# A fitted model's guesses for materials that may not exist (not simulated directly)

Calculations on Lu3Cr2As5O15 (R-3) (at 300 K) with ML-r²SCAN+U yield a median lifetime (heat carriers) of 23.4 ps.
Calculations on ScLaTe3 (R-3c) (at 300 kelvin) with ML-r2SCAN yield a median lifetime (heat carriers) of 5.6 ps.
Calculations on YMoPdF9 (P-1) (at 300 K) with ML-r2SCAN yield a median lifetime (heat carriers) of 3.34 ps.
With ML-r2SCAN, we obtain for Ba3CdSb2O9 (P-3m1) (at 300 K) a median lifetime (heat carriers) of 4.5 ps.
Calculations on ScSiSbO6 (P42nm) (at 300 K) with ML-r2SCAN yield a median lifetime (heat carriers) of 12.0 ps.
With ML-r²SCAN+rVV10, we obtain for K2CuVS4 (Fddd) (at 300 kelvin) a median lifetime (heat carriers) of 3.84 ps.
With ML-r²SCAN+rVV10, we obtain for Mg2Bi2O2S3 (C2/m) (at 300 kelvin) a median lifetime (heat carriers) of 5.0 ps.
Calculations on ScAl2SnSbO9 (P2/m) (at 300 K) with ML-r2SCAN yield a median lifetime (heat carriers) of 14.0 ps.
Calculations on SmTaO4 (Cmmm) (at 300 kelvin) with ML-r2SCAN yield a median lifetime (heat carriers) of 6.0 ps.
Calculations on Pb2NiRhF8 (P2/m) (at 300 kelvin) with ML-r²SCAN+U yield a median lifetime (heat carriers) of 2.51 ps.
Calculations on CaZn2O3 (Cc) (at 300 K) with ML-r2SCAN yield a median lifetime (heat carriers) of 8.9 ps.
Calculations on Ba2SrCr2O6 (I4/mmm) (at 300 K) with ML-r²SCAN+U yield a median lifetime (heat carriers) of 11.2 ps.